Output of a DFT surrogate for real and hypothetical materials (not calculations).

[ML-r²SCAN+rVV10] RbNaIn2Br6 (space group R3): effective mass of electrons = 0.7 m_e
[ML-DFT (r2SCAN)] Ge2Si5H2 (space group Cm, #8): effective mass of electrons = 0.4 m_e
[ML-r²SCAN, without spin-orbit coupling, over all directions] TiBe4N4 (space group I4/m, #87): effective mass of electrons = 0.7 m_e
[ML-r²SCAN+U] Co2La4O9 (space group C2/c): effective mass of electrons = 17 m_e
[ML-r²SCAN+rVV10] TaIn3Te4 (space group Pnma, #62): effective mass of electrons = 0.8 m_e
[ML-DFT (r2SCAN)] Mg2SrO3 (space group P21/m, #11): effective mass of electrons = 0.5 m_e
[ML-DFT (r2SCAN)] Pb5Zr4HfO15 (space group Cm): effective mass of electrons = 0.5 m_e
[ML-DFT (r2SCAN)] Ta8Sr3BaO24 (space group Pbca, #61): effective mass of electrons = 0.8 m_e